Estimates from a network trained on simulations (not first-principles results).

We ran ML-DFT-r2SCAN on SrPtCd2 (Cmcm) and found that its imaginary part of the interband dielectric function at 0.5 eV is 60.
When Ca2YSn6 (R-3m) is calculated with ML-DFT-r2SCAN, the imaginary part of the interband dielectric function at 0.5 eV is 80.
We ran ML-r2SCAN+rVV10 on Y4As3Te (Pmmm) and found that its imaginary part of the interband dielectric function at 0.5 eV is 3.40.
When TaAg2Ir (P4/mmm) is calculated with ML-DFT-r2SCAN, the imaginary part of the interband dielectric function at 0.5 eV is 48.
We ran ML-DFT-r2SCAN on ScTaHg (P4/nmm) and found that its imaginary part of the interband dielectric function at 0.5 eV is 37.2.
When Zr2Au3Ga4 (R-3m) is calculated with ML-DFT-r2SCAN, the imaginary part of the interband dielectric function at 0.5 eV is 48.
When TmFe2Al2 (I4/mmm) is calculated with ML-DFT-r2SCAN, the imaginary part of the interband dielectric function at 0.5 eV is 53.
When TlB2C6 (P6/mmm) is calculated with ML-DFT-r2SCAN, the imaginary part of the interband dielectric function at 0.5 eV is 8.3.
When LaTiGa4Rh6 (P6/mmm) is calculated with ML-DFT-r2SCAN, the imaginary part of the interband dielectric function at 0.5 eV is 49.
When Ca4Ag2GeIn (R-3m) is calculated with ML-DFT-r2SCAN, the imaginary part of the interband dielectric function at 0.5 eV is 59.
When Mg3Zn2Ga (Cmmm) is calculated with ML-DFT-r2SCAN, the imaginary part of the interband dielectric function at 0.5 eV is 98.
We ran ML-DFT-r2SCAN on MgPd4Ag4 (I4/mmm) and found that its imaginary part of the interband dielectric function at 0.5 eV is 32.4.
When La13Ho2AlAg2Au6 (P-62m) is calculated with ML-DFT-r2SCAN, the imaginary part of the interband dielectric function at 0.5 eV is 89.
We ran ML-DFT-r2SCAN on La2Ge3Al3 (Pmmm) and found that its imaginary part of the interband dielectric function at 0.5 eV is 91.
We ran ML-DFT-r2SCAN on Fe3Cu4Zn2 (Pnnm) and found that its imaginary part of the interband dielectric function at 0.5 eV is 73.
We ran ML-DFT-r2SCAN on La2YAg3Ga4 (P-4m2) and found that its imaginary part of the interband dielectric function at 0.5 eV is 66.